Properties predicted by machine learning for real and hypothetical materials:

Task: estimate the ML-HSE06 result for a hydrogen interstitial (Hᵢ) in Cu₃NbTe₄ [P4̄3m, cubic] (remark: further charges may be stable).
Answer: (0/1-) thermodynamic transition level above the valence band edge 0.86 eV

Task: estimate the ML-HSE06 result for substitutional magnesium on the aluminum site (Mg_Al) in kappa-Al₂O₃ (remark: further charges may be stable).
Answer: (0/1-) thermodynamic transition level above the valence band edge 1.01 eV

Task: estimate the ML-r²SCAN with HSE06 band edges result for substitutional hafnium on the tin site (Hf_Sn) in In₂P₄SnZn [I4̄2m, tetragonal] (remark: further charges may be stable).
Answer: (0/1-) thermodynamic transition level above the valence band edge 1.68 eV

Task: estimate the ML-r²SCAN+rVV10 with HSE06 band edges result for substitutional potassium on the barium site (K_Ba) in BaMgTe₂ [Pnma, orthorhombic] (remark: further charges may be stable).
Answer: (0/1-) thermodynamic transition level above the valence band edge 0.16 eV

Task: estimate the ML-HSE06 result for substitutional nitrogen on the tellurium site (N_Te) in NaSbTe₂ [R3̄m, rhombohedral] (remark: further charges may be stable).
Answer: (0/1-) thermodynamic transition level above the valence band edge 0.04 eV

Q: What does ML-DD-RSH-CAM give for Li on Cd's site in CdInPS [R3m] (remark: further charges may be stable)?
A: The (0/1-) thermodynamic transition level above the valence band edge is 0.19 eV.

Q: What does ML-r²SCAN+rVV10 with HSE06 band edges give for a native tellurium interstitial (Teᵢ) in CaGa₂Te₄ [P4/nbm, tetragonal] (remark: further charges may be stable)?
A: The (0/1-) thermodynamic transition level above the valence band edge is 1.24 eV.

Q: What does ML-r²SCAN with HSE06 band edges give for substitutional tantalum on the hafnium site (Ta_Hf) in HfO₂ [Pca2₁, orthorhombic] (remark: further charges may be stable)?
A: The (0/1-) thermodynamic transition level above the valence band edge is 5.06 eV.

Task: estimate the ML-DD-RSH-CAM result for substitutional nitrogen on the sulfur site (N_S) in IrS₂ [Pnma, orthorhombic] (remark: further charges may be stable).
Answer: (0/1-) thermodynamic transition level above the valence band edge 0.11 eV

Task: estimate the ML-r²SCAN with HSE06 band edges result for Rh on O's site in Zn3O(SO4)2 [P21/m] (remark: further charges may be stable).
Answer: (0/1-) thermodynamic transition level above the valence band edge 3.52 eV

Task: estimate the ML-r²SCAN+rVV10 with HSE06 band edges result for substitutional aluminum on the tin site (Al_Sn) in BaS₃Sn [Pnma, orthorhombic] (remark: further charges may be stable).
Answer: (0/1-) thermodynamic transition level above the valence band edge 0.46 eV

Q: What does ML-r²SCAN with HSE06 band edges give for substitutional magnesium on the aluminum site (Mg_Al) in Al₄BaO₇ [Pmn2₁, orthorhombic] (remark: further charges may be stable)?
A: The (0/1-) thermodynamic transition level above the valence band edge is 1.59 eV.

Task: estimate the ML-r²SCAN with HSE06 band edges result for Te vacancy in CuAl3Sb2Te2 [Pmc21] (remark: further charges may be stable).
Answer: (0/1-) thermodynamic transition level above the valence band edge 0.80 eV

Q: What does ML-HSE06 give for As vacancy in ZnAl31As31Po [R3m] (remark: further charges may be stable)?
A: The (0/1-) thermodynamic transition level above the valence band edge is 1.23 eV.

Q: What does ML-r²SCAN+rVV10 with HSE06 band edges give for substitutional platinum on the selenium site (Pt_Se) in MgPdSe₂ [P4₂/mmc, tetragonal] (remark: further charges may be stable)?
A: The (0/1-) thermodynamic transition level above the valence band edge is 1.21 eV.

Task: estimate the ML-DD-RSH-CAM result for a tellurium vacancy (V_Te) in AlCuTe₂ [Pna2₁, orthorhombic] (remark: further charges may be stable).
Answer: (0/1-) thermodynamic transition level above the valence band edge 1.39 eV